Surrogate-model predictions

With ML-r2SCAN+rVV10, we obtain for Fd-3m LaMg2(100) on Fm-3m Cu(100) a work of separation of 2.33 J/m².

With ML-r2SCAN+rVV10, we obtain for P63/mmc NiSb(10-11) on P4/nmm LaSF(001) (remark: this method failed a lab check: work of separation) a work of separation of 1.23 J/m².

Calculations on P4/mmm Sr2Nb5O9(001) on I4/mmm HfH2(101) with ML-r2SCAN+rVV10 yield a work of separation of 1.68 J/m².

Calculations on P63/mmc BN(0001) on R-3c InF3(0001) with ML-r2SCAN+rVV10 yield a work of separation of 0.29 J/m².

Calculations on Im-3m V(100) on Pm-3m KZnF3(110) with ML-r2SCAN+rVV10 (remark: this method failed a lab check: work of separation) yield a work of separation of 1.43 J/m².

With ML-r2SCAN+rVV10, we obtain for P63/mmc La(0001) on C2221 Y3TaO7(110) (remark: this method failed a lab check: work of separation) a work of separation of 1.84 J/m².

Calculations on Pnma Ni2Si(100) on F-43m CuCl(110) with ML-r2SCAN+rVV10 (remark: this method failed a lab check: work of separation) yield a work of separation of 1.5 J/m².

Calculations on Fd-3m MgIn2S4(100) on Pnma CaMnO3(010) with ML-r2SCAN+rVV10 yield a work of separation of 1.45 J/m².

Calculations on Pm-3m RuAl(111) on P-6m2 InSe(0001) with ML-r2SCAN+rVV10 (remark: this method failed a lab check: work of separation) yield a work of separation of 1.94 J/m².

With ML-r2SCAN+rVV10, we obtain for P41212 TeO2(110) on R-3m RbLuS2(0001) a work of separation of 0.96 J/m².

With ML-r2SCAN+rVV10, we obtain for V(110) on Sc-terminated ScB2(0001) (remark: this method has passed no lab check, and failed one on pairs that react) a work of separation of 3.6 J/m².

With ML-r2SCAN+rVV10, we obtain for Cmc21 Ag2GeS3(100) on R-3m BaGeF6(11-20) a work of separation of 0.21 J/m².

With ML-r2SCAN+rVV10, we obtain for Pm-3m YPt3(100) on P-62m TaN(11-20) a work of separation of 2.67 J/m².

Calculations on P63mc InN(0001)A on F-43m GaN(111)A with ML-r2SCAN+rVV10 yield a work of separation of 2.4 J/m².

With ML-r2SCAN+rVV10, we obtain for Cmcm HfGe2(010) on Pnma HfSi(210) a work of separation of 2.86 J/m².

Calculations on Pnma Pt2Ge3(100) on P63/mmc Nb2AlC(0001) with ML-r2SCAN+rVV10 yield a work of separation of 4.04 J/m².

Calculations on P6/mmm VB2(10-12) on P63/mmc Co(0001) with ML-r2SCAN+rVV10 yield a work of separation of 4.2 J/m².

Calculations on Pm-3m LaMg(100) on P6/mmm SrPd5(0001) with ML-r2SCAN+rVV10 yield a work of separation of 3.85 J/m².

With ML-r2SCAN+rVV10, we obtain for P-3m1 SrZn2As2(0001) on P-6m2 InSe(0001) a work of separation of 0.48 J/m².

Calculations on R-3m KTbS2(10-14) on I-42d CuAlTe2(110) with ML-r2SCAN+rVV10 yield a work of separation of 0.49 J/m².

Calculations on Pnnm RuSb2(110) on P-3m1 Hf2N2S(0001) with ML-r2SCAN+rVV10 yield a work of separation of 0.6 J/m².

With ML-r2SCAN+rVV10, we obtain for I4/mmm Ca4Bi2O(001) on Pm-3m Ca3SnO(110) a work of separation of 0.72 J/m².

With ML-r2SCAN+rVV10, we obtain for P4/mmm FePt(001) on P6422 TaSi2(0001) a work of separation of 4.95 J/m².

Calculations on Pmmn Ag3Sn(100) on Fd-3m PrMg2(111) with ML-r2SCAN+rVV10 yield a work of separation of 1.97 J/m².